Estimated by a model fitted to DFT

According to ML-predicted HSE06, Sn migration by the interstitial mechanism in Ga2O3 (C2/m) (β-phase, charge 0) has a migration barrier of 0.6 eV.
At the ML-r2SCAN level, migration of the I_O–V_O pair in cubic Y3Al5O12 (yttrium aluminium garnet) (Ia-3d) (garnet, triply positive) shows a migration barrier of 2.47 eV.
At the ML-predicted r2SCAN level, migration of the F_Ti–V_Ti pair in hexagonal Ti (titanium) (P63/mmc) (hcp) shows a migration barrier of 1.19 eV.
At the estimated r2SCAN level, Fe_i diffusion in orthorhombic HfO2 (hafnium dioxide) (Pca21) (polar orthorhombic, singly positive) shows a migration barrier of 2.17 eV.
At the ML-r2SCAN level, W migration by the interstitial mechanism in SnO2 (P42/mnm) (rutile, charge +4) shows a migration barrier of 1.49 eV.
According to ML-estimated HSE06, Mo migration by the interstitial mechanism in ZrO2 (P42/nmc) (tetragonal, charge +2) has a migration barrier of 1.88 eV.
At the ML-estimated r2SCAN level, Ga migration by the vacancy mechanism in TaC (Fm-3m) (rock-salt, on Ta's site, paired with a vacancy of Ta) shows a migration barrier of 4.71 eV.
According to ML-predicted r2SCAN, migration of the Ca_Ag–V_Ag pair in cubic Ag (metallic silver) (Fm-3m) (fcc) has a migration barrier of 0.75 eV.
At the ML-predicted r2SCAN level, Te migration by the vacancy mechanism in InP (F-43m) (zinc-blende, on P's site, paired with a vacancy of P, charge -2) shows a migration barrier of 2.72 eV.
According to ML-predicted r2SCAN, As_i diffusion in trigonal GeO2 (germanium oxide) (P3121) (α-quartz, singly positive) has a migration barrier of 1.09 eV.
At the ML-r2SCAN level, migration of the Br_Te–V_Te pair in cubic ZnTe (zinc telluride) (F-43m) (zinc-blende, singly negative) shows a migration barrier of 2.15 eV.
At the ML-predicted r2SCAN level, Nb migration by the vacancy mechanism in Si (Fd-3m) (diamond-cubic, on Si's site, paired with a vacancy of Si, charge 0) shows a migration barrier of 2.05 eV.
At the ML-estimated r2SCAN level, Si_i diffusion in cubic GaSb (gallium(III) antimonide) (F-43m) (zinc-blende, doubly positive) shows a migration barrier of 0.91 eV.
According to estimated r2SCAN, In_i diffusion in hexagonal BeO (beryllium monoxide) (P63mc) (wurtzite, triply positive) has a migration barrier of 1.81 eV.
According to estimated r2SCAN, Ti_i diffusion in cubic Cu2O (dicopper oxide) (Pn-3m) (cuprite, doubly positive) has a migration barrier of 0.69 eV.
According to ML-r2SCAN, Ta_i diffusion in tetragonal TiO2 (titanium(IV) oxide) (I41/amd) (anatase, net charge +5) has a migration barrier of 2.26 eV.